Estimates, from a fitted model

Columns: ML-estimated formation enthalpy [eV per atom]; ML-estimated thermal conductivity [W/(m K)]; ML-estimated Young's modulus [GPa]
P63/mmc NbAl1.29Cu0.71 is -0.43, 25.2, 237
Pmma PrInPd2 is -0.78, 20.0, 87
ZrAg2F6 is -2.73, 0.88, 35.7
HfAlPt2 is -1.14, 16.8, 149
HoH4Ag is -0.33, 2.53, 83
SiAl13 is -0.06, 85, 94
Tb2AgI7 is -1.31, 0.381, 21.7
BiCo is 0.10, 15.9, 144
Fd-3m Nd2CdO4 is -3.01, 2.92, 116
SbBO4 is -2.02, 26.0, 153
Fd-3m Ir2Br is 0.10, 13.9, 90
Al2ReO4F2 is -2.86, 6.8, 231
Ba3Al2P4O16 is -3.15, 1.78, 92
MnSiPt2 is -0.63, 16.2, 137
PrHo3O6 is -3.87, 3.01, 176
Cs2ReI6 is -0.88, 0.55, 15.3